Surrogate-model predictions

ML-predicted r2SCAN run on YOF, interstitial Ti atom, q = +1, rhombohedral finished: activation energy for migration = 2.15 eV
ML-HSE06 run on HfO2 [Pca21], In in place of one Hf atom next to an extra, interstitial F atom finished: charge-conserving binding energy for In_Hf(-1) + F_i(+1) → In_Hf–F_i(0) = 0.94 eV
surrogate r2SCAN run on 4H-SiC, Fe_i carrying total charge +1 finished: diffusion barrier = 2.35 eV
ML-HSE06 run on bulk hexagonal BN, single Ni interstitial paired with an interstitial H atom at nearest-neighbour distance finished: binding energy when E_F lies at the valence band's top = -1.55 eV
surrogate HSE06 run on diamond cubic Si, Cu_i interstitial beside an extra, interstitial copper atom finished: stabilization energy of the pair in Cu_i(+1) + Cu_i(+1) → Cu_i–Cu_i(+2) = -0.21 eV
estimated HSE06 run on zinc-blende GaAs [F-43m], nearest-neighbor pair of hafnium on the gallium site and arsenic substituting for gallium finished: binding energy (positive if they attract) (As_Ga(+2) + Hf_Ga(+1) → As_Ga–Hf_Ga(+3)) = -0.55 eV
estimated HSE06 run on Cu2O [Pn-3m], Sr_Cu-Ta_Cu complex finished: binding energy (positive if they attract) (Sr_Cu(+1) + Ta_Cu(0) → Sr_Cu–Ta_Cu(+1)) = 0.54 eV
ML-estimated r2SCAN run on CdTe, N_Te–V_Te pair with charge -1, zinc-blende finished: long-range migration barrier = 1.87 eV